Compound & Theory & Remark & Conduction-band edge of the second layer above that of the first layer [eV] \\
\hline
Sr0.5Pb0.5SnO3/LaAl0.25Lu0.75O3 on KNbO3(001) & an ML model of a dielectric-dependent hybrid with spin–orbit coupling & this method failed a lab check & 3.09 \\